Estimated by a model fitted to DFT

Q: What does ML-r²SCAN+rVV10 give for Ti(0001) on top of polar orthorhombic hafnia-structured HfO₂(210) (remark: this method failed a lab check: a work of adhesion's change between two substrates)?
A: The interfacial work of separation is 2.51 J/m^2.